Surrogate-model predictions

When NiGe(001) [Pnma] grown on SrCO3(100) [Pnma] is calculated with ML-predicted r2SCAN+rVV10 (remark: this method failed a lab check: work of separation), the work of separation is 0.6 J/m².
We ran ML-predicted r2SCAN+rVV10 on Pa(101) [I4/mmm] grown on TiSe2(0001) [P-3m1] and found that its work of separation is 3 J/m².